{"compound": "rhombohedral Ba2LaZn9", "space_group": "R-3m, #166", "method": "ML-r²SCAN", "Drude plasma frequency [eV]": 3.77}
{"compound": "tetragonal ScMg4Ni5", "space_group": "P4/mmm, #123", "method": "ML-r²SCAN", "Drude plasma frequency [eV]": 4.89}
{"compound": "monoclinic Ti2Ir5InB2", "space_group": "P2/c, #13", "method": "ML-r²SCAN", "Drude plasma frequency [eV]": 3.04}
{"compound": "triclinic Mo2Ni5Bi3", "space_group": "P1, #1", "method": "ML-r²SCAN", "Drude plasma frequency [eV]": 2.17}
{"compound": "orthorhombic Hf2TiNb2Zn5", "space_group": "Pmna, #53", "method": "ML-r²SCAN", "Drude plasma frequency [eV]": 2.68}
{"compound": "tetragonal HfCuZn4", "space_group": "P4/mmm, #123", "method": "ML-r²SCAN", "Drude plasma frequency [eV]": 5.80}
{"compound": "orthorhombic AgSn4", "space_group": "Ccce, #68", "method": "ML-r²SCAN", "Drude plasma frequency [eV]": 6.16}
{"compound": "Sr2Ag2Ge", "space_group": "C2/c", "method": "ML-r²SCAN, from the Fermi surface", "average Drude plasma frequency [eV]": 1.42}
{"compound": "rhombohedral SrCrZn4Al2", "space_group": "R-3m, #166", "method": "ML-r²SCAN", "Drude plasma frequency [eV]": 3.60}
{"compound": "BaPd2V2", "space_group": "P4/nmm", "method": "ML-r²SCAN", "Drude plasma frequency [eV]": 2.43}
{"compound": "tetragonal Ba9SrCa2", "space_group": "P4/mmm, #123", "method": "ML-r²SCAN", "Drude plasma frequency [eV]": 1.54}
{"compound": "cubic Ca2Au6Zn3", "space_group": "I-43m, #217", "method": "ML-r²SCAN", "Drude plasma frequency [eV]": 4.44}